# Neural-network predictions for real and hypothetical materials (not calculations)

We ran ML-r2SCAN+rVV10 with HSE06 band edges on a film of cubic Bi2Sn2O7(110) on cubic BP(110) and found that its band offset CBM(film) − CBM(substrate) is -0.38 eV.
When R-3c LaAlO3(0001) on I-42d AgInTe2(110) is calculated with ML-r2SCAN+rVV10 with HSE06 band edges, the band offset CBM(film) − CBM(substrate) is 1.48 eV.
When P-4m2 CdZnTe2(100) [zincblende (110)] on F-43m BeS(111)A, fit 2 is calculated with ML-r2SCAN+rVV10 with HSE06 band edges, the band offset CBM(film) − CBM(substrate) is -1.30 eV.
When a film of orthorhombic MoO3(100) on hexagonal SrAs(10-10) is calculated with ML-r2SCAN+rVV10 with HSE06 band edges, the band offset CBM(film) − CBM(substrate) is 0.03 eV.
When a film of cubic BeS(110) on orthorhombic MgSiN2(010) is calculated with ML-r2SCAN+rVV10 with HSE06 band edges, the band offset CBM(film) − CBM(substrate) is -0.90 eV.
When a film of CaFe2O4-type SrY2O4(100) on hexagonal CaAgAs(10-10) is calculated with ML-r2SCAN+rVV10 with HSE06 band edges, the band offset CBM(film) − CBM(substrate) is 1.73 eV.
We ran ML-r2SCAN+rVV10 with HSE06 band edges on a film of tetragonal Zn3P2(001) on tetragonal AlInP2(100) [zincblende (110)] and found that its band offset CBM(film) − CBM(substrate) is -0.27 eV.
When a film of cubic NaF(100) on α-SnWO4(010) is calculated with ML-r2SCAN+rVV10 with HSE06 band edges, the band offset CBM(film) − CBM(substrate) is 3.46 eV.